Predictions of a model fitted to DFT for known or invented materials (not simulated directly)

Task: estimate the ML-r2SCAN+rVV10 result for Pt$_8$Np$_7$LaRb$_8$S$_{24}$ (No. 6).
Answer: plasma frequency 0.8 eV

Q: What does ML-r2SCAN with hybrid band edges give for amorphous Ba0.9La0.1O1.05 on monolayer WSe2 (remark: a learned potential made the glass; this method failed a lab check)?
A: The electron barrier is 2.3 eV.

Q: What does ML-r²SCAN give for the Hf$_3$Rh$_5$/GaN(10$\bar{1}$0) interface?
A: The interface energy is 1.1 J/m².

Task: estimate the ML-r2SCAN+rVV10 result for Sr$_5$S$_8$ (No. 12).
Answer: shear modulus 21 GPa

Task: estimate the ML-r2SCAN+rVV10 result for Cd$_2$TaRb$_4$Br$_9$Cl$_4$ (No. 71).
Answer: predicted band gap 1.5 eV

Q: What does ML-r²SCAN give for Ba8IrPt2Pd (P2/m)?
A: The plasma frequency is 2.0 eV.

Task: estimate the ML-r2SCAN+rVV10 with HSE06 band edges result for Sn(100) on Y2SiO5(001) (X2 oxyorthosilicate structure).
Answer: electron barrier 3.2 eV

Q: What does ML-r2SCAN+rVV10 give for the VSe$_2$–single-layer ZrSe$_2$ interface?
A: The unrelaxed work of separation is 0.3 J/m².

Task: estimate the ML-r²SCAN result for the InP$_3$/InAs(100) interface.
Answer: interface energy 0.8 J/m²

Task: estimate the ML model of a learned potential result for a-Ge$_{28}$Si$_{11}$Se$_{61}$.
Answer: density 4.0 g/cm³

Task: estimate the ML-r2SCAN+rVV10 result for KSH (potassium hydrosulfide) (No. 11) (remark: without LO-TO splitting).
Answer: highest zone-center phonon 2763 cm⁻¹

Task: estimate the ML-r2SCAN with HSE06 band edges result for $\mathrm{Zr_{Er}}$ in ErPO$_4$ (erbium phosphate) (No. 141) (remark: further charges may be stable; 4f levels left out).
Answer: transition level above valence band (+1/0) 5.2 eV

Task: estimate the ML-r2SCAN with HSE06's shift result for a-Si$_{0.92}$Ca$_{0.08}$O$_{0.678}$N$_{0.828}$ (remark: a learned potential made the glass; this method failed a lab check).
Answer: predicted Tauc gap 5.0 eV

Q: What does ML-r²SCAN give for the Rh$_2$CeB$_2$C(1 1 2) surface (No. 139)?
A: The work function is 4.0 eV.

Task: estimate the ML-HSE result for Cu$_5$Zn$_5$ZrCa (No. 123).
Answer: predicted band gap 0.0 eV

Task: estimate the ML-r2SCAN+rVV10 result for amorphous 61.1TiO$_2$-30.1HfO$_2$-3.6La$_2$O$_3$-5.2ZrO$_2$ (mol%) (remark: a learned potential made the glass).
Answer: Young's modulus 127 GPa

Q: What does ML-r²SCAN give for an amorphous SiO$_2$–HfO$_2$ dielectric stack incorporating a layer of Ac–Sr–O with cation fractions of 50% Ac and 50% Sr (remark: a learned potential made the glass; this method failed a lab check; the HfO2 is largely crystalline)?
A: The threshold shift is -0.92 V.

Q: What does ML-r2SCAN+rVV10 with HSE06 band edges give for a P4/mmm BaNb$_7$O$_9$(001) contact to I4$_1$/a CaWO$_4$(001) (remark: this method failed a lab check)?
A: The electron barrier is 0.7 eV.

Task: estimate the ML-OFR2 result for FeAg$_4$ (No. 87).
Answer: predicted band gap 0.0 eV

Q: What does ML-r²SCAN give for the (103) surface of La2RhPt3P4 (P-4m2)?
A: The surface energy is 0.9 J/m².

Task: estimate the ML model of a learned potential result for amorphous 56SiO$_2$-28SrO-16MgO (mol%).
Answer: density 3.1 g/cm³

Q: What does ML-r²SCAN give for amorphous In49Zn22Ga16Al13 oxide (remark: a learned potential made the glass)?
A: The static dielectric constant is 14.

Task: estimate the ML-r2SCAN+rVV10 result for double-layer Y$_3$Te$_4$ (remark: this method failed a lab check).
Answer: work of separation 0.29 J/m²

Task: estimate the ML-r2SCAN+rVV10 result for TlRaBrF2 (P21/m).
Answer: hole mass 2.5 m_e

Q: What does ML-r²SCAN give for Ca$_2$BaF$_6$ (No. 139) (remark: without LO-TO splitting)?
A: The highest zone-center phonon is 395 cm⁻¹.

Task: estimate the ML-r²SCAN result for Sn$_7$Pt$_2$Sr$_3$ (No. 65).
Answer: shear modulus 23 GPa

Task: estimate the ML-r2SCAN with HSE06's shift result for amorphous Cr25Si5Se70 (remark: a learned potential made the glass; this method failed a lab check).
Answer: predicted Tauc gap 1.6 eV

Q: What does ML-r²SCAN give for La5Ge3N9 (Aea2)?
A: The formation energy is -1.1 eV per atom.

Task: estimate the ML-r²SCAN result for Ca$_2$Si$_2$Ge$_5$ (No. 225).
Answer: electronic permittivity by r2SCAN 20

Q: What does ML-r²SCAN give for Al$_3$Rh (No. 221)?
A: The formation energy is -0.5 eV per atom.

Q: What does ML-r²SCAN give for Nb in W at 800 K?
A: The free energy of segregation to grain boundaries is -0.3 eV.

Q: What does ML-r2SCAN+rVV10 give for BaMgSnSb2 (Cmc21) (at 300 K)?
A: The isotopically pure lattice thermal conductivity is 1.1 W/(m K).